Formula, Symmetry, System, Method, Result
Ta₆Th₂O₁₉, "P6₃/mcm, hexagonal", at 300 K, ML-DFT (r2SCAN), phonon thermal conductivity κ_ph in grains of size 100 nm 1.97 W/(m·K)
RhSbS₄, "P1̄, triclinic", at 300 K, ML-r2SCAN+rVV10, lattice part of the thermal conductivity along c 3.8 W/(m·K)